Estimates for ideal, clean interfaces

YScO3(100)/ZnGeAs2(110) interface by ML-estimated r2SCAN+rVV10 => work of separation 1.15 J/m²
Mg(0001)/NiAs(10-11) interface by ML-estimated r2SCAN+rVV10 => work of separation 1.99 J/m²
K2PdCl6(111)/Pb3O4(110) interface by ML-estimated r2SCAN+rVV10 => work of separation 0.35 J/m²
rhombohedral InSe(0001)/cubic CdS(110) interface by ML-estimated r2SCAN+rVV10 => work of separation 0.22 J/m²
Zn2SnO4(001) [spinel (100)]/ZnTe(100) interface by ML-estimated r2SCAN+rVV10 => work of separation 1.33 J/m²
Cr(110) on SiO2(100) (rutile structure) by ML-estimated r2SCAN+rVV10 (remark: this method failed a lab check: a work of adhesion's change between two substrates) => work of separation 1.06 J/m²
Pnma PtSi(011) on P63/m Nb3Se4(11-20) by ML-estimated r2SCAN+rVV10 => work of separation 1 J/m²
body-centered cubic W(110)/Ag2F(01-11) interface by ML-estimated r2SCAN+rVV10 => work of separation 2.38 J/m²
YIr2(100)/Nb3Te(100) interface by ML-estimated r2SCAN+rVV10 => work of separation 5.02 J/m²
P63/mmc Ru(0001) on P-3m1 BaMg2Sb2(0001) by ML-estimated r2SCAN+rVV10 (remark: this method failed a lab check: work of separation) => work of separation 2.3 J/m²
Fddd Ag2SeO4(001) on Pnma SrCO3(001) by ML-estimated r2SCAN+rVV10 => work of separation 0.7 J/m²
RbAu(110)/cubic C(110) interface by ML-estimated r2SCAN+rVV10 => work of separation 0.98 J/m²
Pbam Pb3O4(110) on F-43m BAs(111)B by ML-estimated r2SCAN+rVV10 => work of separation 1.72 J/m²
Al3Sc(111)/HfSiO4(100) (zircon type) stack by ML-estimated r2SCAN+rVV10 (remark: this method failed a lab check: a work of adhesion's change between two substrates) => work of separation 0.98 J/m²
Ti3Se4(10-10)/SmRh(110) interface by ML-estimated r2SCAN+rVV10 => work of separation 2.01 J/m²
Sr2Nb5O9(001)/IrO2(100) interface by ML-estimated r2SCAN+rVV10 => work of separation 2.52 J/m²
P63/mmc Ru(0001) on Fm-3m ZrO2(111) by ML-estimated r2SCAN+rVV10 (remark: this method failed a lab check: work of separation) => work of separation 1.53 J/m²
cubic ZnS(110)/cubic SrZrO3(100) interface by ML-estimated r2SCAN+rVV10 => work of separation 0.76 J/m²
Zn2SnO4(001) [spinel (100)]/Ba2PdF6(100) interface by ML-estimated r2SCAN+rVV10 => work of separation 1.31 J/m²
Pbcn AlTaO4(010) on R-3m YOF(0001) by ML-estimated r2SCAN+rVV10 => work of separation 1.33 J/m²
Al(001) on TaN(110) (rock salt structure) by ML-estimated r2SCAN+rVV10 (remark: this method has passed no lab check, and failed one on pairs that react) => work of separation 3.18 J/m²
ZnAl2S4(100)/Ba2ZrS4(001) interface by ML-estimated r2SCAN+rVV10 => work of separation 0.66 J/m²
Fd-3m ZrW2(110) on P6/mmm YGa2(10-11) by ML-estimated r2SCAN+rVV10 => work of separation 3.24 J/m²
Pm-3m VRh3(100) on Fm-3m ZrO2(110) by ML-estimated r2SCAN+rVV10 (remark: this method failed a lab check: work of separation) => work of separation 2.32 J/m²
Cr2AlC(0001)/Ba5Nb4O15(0001) interface by ML-estimated r2SCAN+rVV10 (remark: this method failed a lab check: work of separation) => work of separation 0.61 J/m²
Mo(110) on Si-ended V3Si(111) (A15 structure) by ML-estimated r2SCAN+rVV10 (remark: this method has passed no lab check, and failed one on pairs that react) => work of separation 4.53 J/m²
Pmn21 WTe2(001) on F-43m ZnSe(110) by ML-estimated r2SCAN+rVV10 (remark: this method failed a lab check: work of separation) => work of separation 0.23 J/m²
LuRh2(110)/NiSi2(110) interface by ML-estimated r2SCAN+rVV10 => work of separation 3.82 J/m²
Fd-3m YPt2(111) on P6/mmm ThNi2(10-11) by ML-estimated r2SCAN+rVV10 => work of separation 3.26 J/m²
Ti6Ge5(010)/K(100) interface by ML-estimated r2SCAN+rVV10 => work of separation 1 J/m²
Ag(110)/V3S(110) interface by ML-estimated r2SCAN+rVV10 => work of separation 2.09 J/m²
NbB2(10-11)/Ho2O3(110) interface by ML-estimated r2SCAN+rVV10 (remark: this method failed a lab check: work of separation) => work of separation 1.42 J/m²